Rough figures, taken from calculations and perturbed at random

We ran approximate DFT-HSE06 on migration of the Ru interstitial in anatase TiO2 [I41/amd] (q=+4, unpaired electrons: 2) and found that its migration barrier (in all three dimensions) is 1.51 eV.